Calculated results with some random noise added

* HfO2 (Pca21), Ti on Hf's site: approximate hybrid DFT (HSE06) (0/-1) level relative to the valence band maximum 3.9 eV